Values estimated by a neural network for known or invented materials (not first-principles results):

Calculations on iron(II) nitrate (space group P21/c) with ML-r2SCAN yield a static εr of 6.25.
Calculations on a Se self-interstitial in gallium(III) selenide (space group P61) (at the chemical potential limit most favorable to the defect) with ML-r2SCAN with HSE06 band edges (remark: further charges may be stable) yield an E_form (EF at midgap) of 1.60 eV.
Calculations on the ZnSe–In0.0625Ga0.9375P0.625Sb0.375 heterointerface, pseudomorphic on GaSb(001) with ML-HSE06 + SOC (remark: this method failed a lab check) yield a barrier height for electrons going from ZnSe to In0.0625Ga0.9375P0.625Sb0.375 of 0.00 eV.
Calculations on the (001) facet of potassium ditungstate (space group P-1) with ML-r2SCAN yield an ionisation energy of 6.56 eV.
With ML-r2SCAN, we obtain for Er3Zn6Ga2AsIr (space group P3m1) a bulk elastic modulus of 98 GPa.
With ML-r2SCAN+rVV10 with HSE06 band edges, we obtain for a Si vacancy defect in Sr2InSiP (space group P21/m) (remark: further charges may be stable) a (+1/0) charge transition level above the VBM of 0.41 eV.
Calculations on a Sb(0001) contact to 1L-PbI2 with ML-r2SCAN+rVV10 with HSE06 band edges (remark: this method failed a lab check) yield an n-type SBH of 0.06 eV.
With ML-r2SCAN+rVV10, we obtain for Ga2B2SbAs3 (space group C2/c) a bulk elastic modulus of 92 GPa.
With ML-r2SCAN, we obtain for CoSnSi2 (space group P4/mmm) a room-temperature resistivity of 14.0 uOhm cm.
With ML-r2SCAN+rVV10 with HSE06 band edges, we obtain for the NbAu2(10-10) [P6/mmm]/SrBi2Ta2O9(100) [Cmc21] interface (remark: this method failed a lab check) an n-type SBH of 0.81 eV.
With ML-r2SCAN+rVV10, we obtain for amorphous (In2O3)0.504(SnO2)0.391(WO3)0.105 (remark: a learned potential made the glass) a mass density ρm of 6.85 g/cc.
Calculations on Ca2V9Zn6Mo2Pt (space group Ima2) with ML-r2SCAN yield an estimated E_gap of 0.00 eV.